## amorphous Sb49Zr33Zn11Ba7 oxide
ML-r2SCAN+rVV10 results
remark: a learned potential made the glass
formation energy per atom: -2.34 eV atom⁻¹

## non-crystalline Si26.5Li13.7O59.8
ML-r2SCAN+rVV10 results
remark: a learned potential made the glass
formation energy per atom: -2.86 eV atom⁻¹

## amorphous In68Ga18Sn14 oxide
ML-r2SCAN+rVV10 results
remark: a learned potential made the glass
formation energy per atom: -1.81 eV atom⁻¹

## non-crystalline Sn12.7Ge8.5Si8.1Zn6O64.7
ML-r2SCAN+rVV10 results
remark: a learned potential made the glass
formation energy per atom: -1.97 eV atom⁻¹

## non-crystalline Sr21.4Al14.1Si7.3O57.2
ML-r2SCAN+rVV10 results
remark: a learned potential made the glass
formation energy per atom: -3.25 eV atom⁻¹

## non-crystalline Si–Al–Zr–O–N (21.9 at.% Si, 9.8 at.% Al, 4.7 at.% Zr, 54.6 at.% O and 8.9 at.% N)
ML-r2SCAN+rVV10 results
remark: a learned potential made the glass
formation energy per atom: -2.79 eV atom⁻¹

## non-crystalline AgTeS (atomic ratio Ag:Te:S = 15:7:78)
ML-r2SCAN+rVV10 results
remark: a learned potential made the glass
formation energy per atom: 0.11 eV atom⁻¹

## non-crystalline AsSbTe (atomic ratio As:Sb:Te = 36:24:40)
ML-r2SCAN+rVV10 results
remark: a learned potential made the glass
formation energy per atom: 0.08 eV atom⁻¹

## amorphous Si56B44 oxynitride with 10% N
ML-r2SCAN+rVV10 results
remark: a learned potential made the glass
formation energy per atom: -2.57 eV atom⁻¹

## non-crystalline Zn36.2Ga6Ti4.2O53.6
ML-r2SCAN+rVV10 results
remark: a learned potential made the glass
formation energy per atom: -1.82 eV atom⁻¹

## non-crystalline Hf–Y–O–N (28.6 at.% Hf, 7.1 at.% Y, 57.2 at.% O and 7.1 at.% N)
ML-r2SCAN+rVV10 results
remark: a learned potential made the glass
formation energy per atom: -3.53 eV atom⁻¹

## non-crystalline Ti23.8P3.9Ta2.6Al2.3O67.4
ML-r2SCAN+rVV10 results
remark: a learned potential made the glass
formation energy per atom: -3.15 eV atom⁻¹

## Ni–B–P glass (15 at.% Ni, 76 at.% B and 9 at.% P)
ML-r2SCAN results
remark: a learned potential made the glass
formation energy per atom: 0.05 eV atom⁻¹

## non-crystalline ScN (atomic ratio Sc:N = 45:55)
ML-r2SCAN results
remark: a learned potential made the glass
formation energy per atom: -1.86 eV atom⁻¹

## non-crystalline Ta24.3Ge3.8Ti1.2O70.7
ML-r2SCAN+rVV10 results
remark: a learned potential made the glass
formation energy per atom: -2.88 eV atom⁻¹

## non-crystalline Hf–Zr–Al–Si–O–N (24.2 at.% Hf, 10 at.% Zr, 5.8 at.% Al, 1.7 at.% Si, 14 at.% O and 44.3 at.% N)
ML-r2SCAN+rVV10 results
remark: a learned potential made the glass
formation energy per atom: -2.11 eV atom⁻¹

## amorphous W56N44 at 2.607 g/cm³
ML-r2SCAN+rVV10 results
remark: a learned potential made the glass
formation energy per atom: 0.00 eV atom⁻¹

## amorphous Sn41In31Zn28 oxide
ML-r2SCAN+rVV10 results
remark: a learned potential made the glass
formation energy per atom: -1.72 eV atom⁻¹

## non-crystalline ScN (atomic ratio Sc:N = 94:6, ρ = 2.399 g/cm³)
ML-r2SCAN+rVV10 results
remark: a learned potential made the glass
formation energy per atom: -0.03 eV atom⁻¹

## amorphous Ti84Lu16 oxide
ML-r2SCAN+rVV10 results
remark: a learned potential made the glass
formation energy per atom: -3.40 eV atom⁻¹

## amorphous Al67Y18Ba15 oxide
ML-r2SCAN+rVV10 results
remark: a learned potential made the glass
formation energy per atom: -3.36 eV atom⁻¹

## amorphous W59Zr22N19
ML-r2SCAN results
remark: a learned potential made the glass
formation energy per atom: -0.12 eV atom⁻¹

## non-crystalline Ta23.3Al4La3.4O69.3
ML-r2SCAN+rVV10 results
remark: a learned potential made the glass
formation energy per atom: -3.14 eV atom⁻¹

## a-CoGeB (atomic ratio Co:Ge:B = 75:17:8)
ML-r2SCAN results
remark: a learned potential made the glass
formation energy per atom: 0.05 eV atom⁻¹

## non-crystalline SbTeSe (atomic ratio Sb:Te:Se = 20:24:56)
ML-r2SCAN+rVV10 results
remark: a learned potential made the glass
formation energy per atom: -0.04 eV atom⁻¹

## amorphous In65Zn24Mo11 oxide
ML-r2SCAN+rVV10 results
remark: a learned potential made the glass
formation energy per atom: -1.82 eV atom⁻¹

## amorphous Si61Sn29As10 oxide
ML-r2SCAN+rVV10 results
remark: a learned potential made the glass
formation energy per atom: -2.42 eV atom⁻¹

## amorphous Nb45In40Ga9Zn6 oxide
ML-r2SCAN+rVV10 results
remark: a learned potential made the glass
formation energy per atom: -2.39 eV atom⁻¹

## non-crystalline InSiSeS (atomic ratio In:Si:Se:S = 2:20:6:72)
ML-r2SCAN+rVV10 results
remark: a learned potential made the glass
formation energy per atom: -0.35 eV atom⁻¹

## amorphous Si82Al12B6 oxide
ML-r2SCAN+rVV10 results
remark: a learned potential made the glass
formation energy per atom: -2.96 eV atom⁻¹

## non-crystalline Si–Al–O–N (39.3 at.% Si, 2.1 at.% Al, 12.3 at.% O and 46.3 at.% N)
ML-r2SCAN+rVV10 results
remark: a learned potential made the glass
formation energy per atom: -1.41 eV atom⁻¹

## amorphous Bi74Ti9Ta9Cu8 oxide
ML-r2SCAN+rVV10 results
remark: a learned potential made the glass
formation energy per atom: -1.71 eV atom⁻¹